Estimates, from a fitted model

For each compound: ML-estimated formation enthalpy [eV/atom]; ML-estimated compression modulus [GPa]; ML-estimated thermal conductivity [W/(m K)]; ML-estimated melting point T_m [kelvins]; ML-estimated volume per atom [Å³ per atom]
SrSeS<sub>4</sub> [Pnma]: -0.8, 29, 1.18, 830, 25.1
HoFe0.99Mn0.01O3: -2.9, 190, 4.81, 2059, 11.21
Na3Ho2Br9 [R-3c]: -2.0, 16, 0.67, 875, 31.3
ZnCu<sub>2</sub>: -0.10, 120, 223, 1122, 12.44
LuSBr: -2.2, 27, 3.11, 1633, 27.6
LuLiO<sub>2</sub>: -3.2, 110, 6.0, 2225, 12.25
Na4SiSe2O10: -1.8, 46, 1.51, 1007, 13.25
PdPt<sub>3</sub>: -0.01, 260, 60, 1872, 14.92
Cl<sub>3</sub>HgK [Pnma]: -1.4, 20, 0.492, 570, 28.1
thallium(III) selenide [C2/c]: -0.23, 23, 0.56, 632, 28.1
SiRh<sub>2</sub>: -0.72, 230, 13.2, 1857, 13.10
Ho<sub>5</sub>Ir<sub>4</sub>: -0.8, 120, 16.8, 1855, 21.0
Ag<sub>4</sub>SI<sub>2</sub>: -0.23, 33, 0.195, 833, 25.9
Ti<sub>3</sub>C<sub>4</sub>: -0.68, 230, 28.4, 2514, 10.24
Co<sub>2</sub>DyGa: -0.44, 110, 11.3, 1481, 16.14
MnN<sub>3</sub>: 0.33, 45, 6.6, 775, 12.76